Approximate values from a learned model (not first-principles results)

Task: estimate the ML-r2SCAN, averaged at 300 K, over all directions result for Li9PuV9Se15 (space group C2).
Answer: mean hole mass 6.5 mₑ